- MgHg2S3 in Cmc21, (010) surface: ML-r²SCAN+rVV10 surface energy 0.4 J/m²
- CaBrH2 in Cc: ML-r²SCAN+U formation energy -1.1 eV per atom